Surrogate-model predictions

Formula & System & Functional & Result \\
\hline
rutile GeO2 & H interstitial in charge state -1 & estimated r2SCAN & long-range migration barrier 0.85 eV \\
α-Al2O3 & Si_O–V_O pair [0] & estimated HSE06 & kinetic barrier to long-range diffusion 3.55 eV \\